Predictions of a model fitted to DFT for possibly hypothetical materials (not simulated directly).

* magnesium silicon nitride (I4$_1$/amd): ML-DFT-r2SCAN estimated E$_g$ (direct) 4.4 eV
* Na2S (Fm-3m): ML-r2SCAN+rVV10 vibrational contribution to the free energy at 100 K 30 meV/atom